Machine-learning estimates, not calculations

Task: estimate the surrogate r²SCAN+rVV10 result for P6/mmm LaCu2(0001) on P63mc CdSe(0001)A (remark: this method failed a lab check: work of separation).
Answer: work of separation 1.64 J m-2

Task: estimate the surrogate r²SCAN+rVV10 result for orthorhombic Cs2S3(110) covered by face-centered cubic Pt(110) (remark: this method failed a lab check: work of separation).
Answer: work of separation 1.07 J m-2

Q: What does surrogate r²SCAN+rVV10 give for bct In(001) covered by hexagonal Tm(0001)?
A: The work of separation is 2.41 J m-2.

Q: What does surrogate r²SCAN+rVV10 give for trigonal CaO2H2(0001) covered by γ-Ni(111) (remark: this method failed a lab check: work of separation)?
A: The work of separation is 0.44 J m-2.

Q: What does surrogate r²SCAN+rVV10 give for TaN(10-11) (P-62m) covered by tetragonal Zr3Ge(100)?
A: The work of separation is 4.14 J m-2.

Task: estimate the surrogate r²SCAN+rVV10 result for P63/mmc BaNiO3(10-10) on P3121 AlPO4(0001).
Answer: work of separation 1.7 J m-2

Task: estimate the surrogate r²SCAN+rVV10 result for orthorhombic Pd7Se4(100) covered by hexagonal Ti2AlC(0001).
Answer: work of separation 4.13 J m-2

Task: estimate the surrogate r²SCAN+rVV10 result for orthorhombic CaTiO3(010) covered by cubic ScSe(100) (remark: this method failed a lab check: work of separation).
Answer: work of separation 2.08 J m-2

Q: What does surrogate r²SCAN+rVV10 give for orthorhombic CaCl2(110) covered by orthorhombic As2O5(100)?
A: The work of separation is 0.88 J m-2.

Q: What does surrogate r²SCAN+rVV10 give for orthorhombic BeSiN2(010) covered by rhombohedral SrCN2(11-20)?
A: The work of separation is 1.37 J m-2.

Q: What does surrogate r²SCAN+rVV10 give for cubic ScPd3(100) covered by body-centered cubic Na(110)?
A: The work of separation is 1.72 J m-2.

Q: What does surrogate r²SCAN+rVV10 give for tetragonal MoSi2(110) covered by cubic Ir(111)?
A: The work of separation is 5.17 J m-2.

Task: estimate the surrogate r²SCAN+rVV10 result for Fm-3m Co2MnGe(110) on P63/mmc Ti(0001).
Answer: work of separation 4.93 J m-2

Task: estimate the surrogate r²SCAN+rVV10 result for rhombohedral RbTbSe2(0001) covered by hexagonal CdS(0001)B.
Answer: work of separation 0.56 J m-2

Q: What does surrogate r²SCAN+rVV10 give for trigonal Tm2O2S(0001) covered by cubic BP(111)B?
A: The work of separation is 1.56 J m-2.

Task: estimate the surrogate r²SCAN+rVV10 result for monoclinic BiVO4(010) covered by tetragonal K2PdCl4(001).
Answer: work of separation 0.25 J m-2

Task: estimate the surrogate r²SCAN+rVV10 result for tetragonal Hf3Ge2(100) covered by CrB-type TaB(111).
Answer: work of separation 3.87 J m-2

Task: estimate the surrogate r²SCAN+rVV10 result for monoclinic Ta6S(001) covered by cubic ScB12(110).
Answer: work of separation 5.03 J m-2

Q: What does surrogate r²SCAN+rVV10 give for trigonal Sm2O2S(0001) covered by hexagonal FeSn(10-10) (remark: this method failed a lab check: work of separation)?
A: The work of separation is 1.23 J m-2.

Task: estimate the surrogate r²SCAN+rVV10 result for R-3m RbLuO2(0001) on Cmcm BaZnOS(110).
Answer: work of separation 0.6 J m-2

Task: estimate the surrogate r²SCAN+rVV10 result for orthorhombic GeS(100) covered by orthorhombic IrGe(011) (remark: this method failed a lab check: work of separation).
Answer: work of separation 1.14 J m-2

Q: What does surrogate r²SCAN+rVV10 give for the interface between Be(0001) and PtCoO2(11−20) (remark: this method has passed no lab check, and failed one on pairs that react)?
A: The work of separation is 3.11 J m-2.

Task: estimate the surrogate r²SCAN+rVV10 result for tetragonal Ir3Si(110) covered by orthorhombic CoGe2(111).
Answer: work of separation 4.33 J m-2

Task: estimate the surrogate r²SCAN+rVV10 result for Ir(111) on Ta-ended TaN(10−11) (tungsten carbide structure) (remark: this method has passed no lab check, and failed one on pairs that react).
Answer: work of separation 5.17 J m-2

Q: What does surrogate r²SCAN+rVV10 give for monoclinic MgV2O6(10-1) covered by D0a Cu3Al(100) (remark: this method failed a lab check: work of separation)?
A: The work of separation is 1.15 J m-2.

Task: estimate the surrogate r²SCAN+rVV10 result for P63mc MoN(10-11) on I4/mmm Pt2Si(112).
Answer: work of separation 2.69 J m-2

Q: What does surrogate r²SCAN+rVV10 give for Ce(111) on HfN(001) (rock salt structure) (remark: this method has passed no lab check, and failed one on pairs that react)?
A: The work of separation is 2.63 J m-2.

Q: What does surrogate r²SCAN+rVV10 give for rhombohedral NaYS2(10-14) covered by monoclinic TaSb2(20-1) (remark: this method failed a lab check: work of separation)?
A: The work of separation is 0.39 J m-2.

Task: estimate the surrogate r²SCAN+rVV10 result for tetragonal PbF4(001) covered by ε-Cu15Si4(100) (remark: this method failed a lab check: work of separation).
Answer: work of separation 3.35 J m-2

Q: What does surrogate r²SCAN+rVV10 give for MgCu2-type ScNi2(100) covered by body-centered cubic Mo(100)?
A: The work of separation is 4.32 J m-2.

Q: What does surrogate r²SCAN+rVV10 give for hexagonal Sc5Si3(10-10) covered by bct In(101)?
A: The work of separation is 2.22 J m-2.

Task: estimate the surrogate r²SCAN+rVV10 result for Ccce AuSn4(001) on P63/mmc Be(0001).
Answer: work of separation 1.33 J m-2